Machine-learning estimates, not calculations

{"formula": "magnesium oxide (MgO)", "case": "Br_{i} migration, +3 charge state", "xc": "surrogate r2SCAN meta-GGA", "migration barrier [eV]": 2.15}